Machine-learning estimates, not calculations

surrogate HSE06 gives a Li_Ge substitution beside Fe substituting for Ge in rutile GeO2 a binding energy when E_F lies at mid-gap of 0.14 eV.
estimated HSE06 predicts that Zn occupying one La site with the Sr_La substitutional defect as its nearest neighbour in rhombohedral perovskite LaAlO3 has an equilibrium binding energy at mid-gap of 0 eV.
surrogate HSE06 gives B on Ga's site next to interstitial Mn in wurtzite GaN a charge-neutral pair binding energy of 1.07 eV.
ML-predicted HSE06 predicts that Ge on Al's site next to Se on O's site in sapphire (Al2O3) has an association energy for Ge_Al(+1) + Se_O(+2) → Ge_Al–Se_O(+3) of -0.66 eV.
ML-HSE06 gives the F_O-La_Hf complex in monoclinic HfO2 a neutral complex dissociation energy of 5.35 eV.
ML-HSE06 predicts that carbon at an arsenic site next to substitutional tin on the aluminum sublattice in zinc-blende AlAs has a binding energy at E_F = the valence band's top of 0.57 eV.
surrogate HSE06 predicts that a complex of arsenic substituting for nitrogen and yttrium on the aluminum site in wurtzite AlN (P63mc) has a binding energy (positive if they attract) (As_N(+1) + Y_Al(0) → As_N–Y_Al(+1)) of 0.15 eV.
ML-predicted HSE06 gives Sc on Zr's site next to interstitial O in Hf0.5Zr0.5O2 in hafnia's polar orthorhombic form, with Hf and Zr in alternate (001) planes a binding energy associated with Sc_Zr(0) + O_i(+2) → Sc_Zr–O_i(+2) of 0.71 eV.